Neural-network predictions for known or invented materials (not first-principles results).

| Crystal | Symmetry | Case | Functional | Result |
|---|---|---|---|---|
| C12H18N4 | P21/c | - | ML-r2SCAN+rVV10 | formation energy per atom -0.07 eV/atom |
| LaSF | P4/nmm | - | ML-r2SCAN | static k value 16.3 |
| triclinic PmY2SbO7 | P1 | evaluated at temperature T = 300 K | ML-r2SCAN | isotopically pure lattice thermal conductivity 2.41 W/(m·K) |
| BaAgP(10-10)/tetragonal BaTiO3(110) heterojunction, fit 2 | - | - | ML-r2SCAN+rVV10 with HSE06 band edges | VBM of BaAgP relative to BaTiO3 3.33 eV |